In place of calculations or measurements, all entries below give a machine-learned model's estimate of what the named method would yield. Some random noise has been added.

The short answer is that the ML-predicted HSE06 defect-defect binding energy for a pair of adjacent defects in 1L MoS₂ comprising the Mn adatom and an added Cr atom on top of the layer (remark: all defects neutral) is 3.2 eV.
For Sc on Sn's site next to interstitial Au in alpha-SnO (P4/nmm), ML-predicted HSE06 gives the complex binding energy for neutral pair from neutral constituents (isolated defects minus complex) as 0.66 eV.
In this work, the binding energy (positive if they attract) (between neutral defects) for Bi on O's site next to N on O's site in theta-Al2O3 (C2/m) at the ML-predicted HSE06 level is 1.73 eV.
Applied to As substituting for Mo adjacent to a vacancy left by a missing Se atom in 1L MoSe₂, ML-predicted HSE06 gives the pair binding energy (neutral charge states, negative if unbound) as 2.16 eV.
The predicted pairing energy (neutral defects, energy released on pairing) for Sc on Ti's site next to Se on O's site in rutile TiO2 (P42/mnm), using ML-predicted HSE06, is 0.60 eV.
Using ML-predicted HSE06, we find that the complex binding energy (neutral defects, positive if bound) for the (Bi$_\text{O}$ + N$_\text{O}$) complex in alpha-Al$_{2}$O$_{3}$ (R$\bar{3}$c) is about 1.4 eV.
In the case of Br on O's site next to Sc on Ge's site in rutile GeO2 (P42/mnm), the binding energy for neutral pair from neutral constituents (positive = bound) from ML-predicted HSE06 is 3.68 eV.
The entry for As on Ti's site next to C on O's site in rutile TiO2 (P42/mnm) records the ML-predicted HSE06 E_bind for neutral defects (energy released on pairing) as 1.4 eV.
For the association energy (neutral pair from neutral constituents, positive = bound) for N on F's site next to Y on Ca's site in CaF2 (Fm-3m), the ML-predicted HSE06 value is 5.1 eV.
If you need the pair dissociation energy (energy needed to split the neutral pair into isolated neutral defects) for the Ti adatom as a nearest neighbour of Be occupying one Mo site in 1L MoS₂, ML-predicted HSE06 gives 4.90 eV.
